Estimates, from a fitted model

ML-estimated band gap [eV]:
CrH9Cl3N3 = 3.0
GdSc3B4S12 = 2.3
Ba2ZrS2Se1.2O0.8 = 1.8
MgGdAgS3 = 2.6
BiCoCrO6 = 1.3
Hf0.02Zr0.98O2 = 5.3
YYbSe3 = 1.5
InAgGeSe0.8S3.2 = 2.4
Ag4Mg(SiSe3)2 = 2.0
HgAs0.8P3.2O8 = 4.1
H4O3 = 6.0
MgAg2SiS4 = 3.3
Y2MnCo0.96Mg0.04O6 = 1.5
CsTaO(OH)4 = 4.8
ordered Zn0.5Hg0.5S = 1.7
KY(SO3)2 = 5.8
Ba3In2SnSe8 = 2.0
NaH2(IO3)3 = 4.2
potassium plumbite (K2PbO2) = 2.5
In0.41Ga0.59AgTe2 = 1.1
GaAs0.6Sb0.4 = 0.8
NaCdInS3 = 2.8
Yb3NdS6 = 1.8
Al0.64In0.091Zn0.039Ga0.23N = 4.3